compound  space group  theory  magnetization M [μ_B/atom]
Sc4Sb3Te  P-3m1  ML-r²SCAN+rVV10  0.000
Ca8SiSb5  I-4  ML-r²SCAN+rVV10  0.001
Lu4Ir3C3N12  P6/mmm  ML-DFT (r2SCAN)  0.001
Zn4Be13Te16  C2  ML-DFT (r2SCAN)  0.000
VNb4S4  P-1  ML-DFT (r2SCAN)  0.000
HgSn3Mn4Te8  Cm  ML-r²SCAN+rVV10  0.000
Mg6TaO8Cl  Fm-3m  ML-r²SCAN+U+rVV10  0.000
Sr15BeGe16O48  I-42m  ML-hybrid DFT (HSE06)  0.000
YPtAl  Pnma  ML-DFT (r2SCAN)  0.000
AcGd12Sc11O36  P1  ML-r²SCANh  0.064
Rb2Mn2RuNb3O12  I-4m2  ML-r²SCAN+U  0.001
In8As7N  F-43m  ML-DFT (r2SCAN)  0.000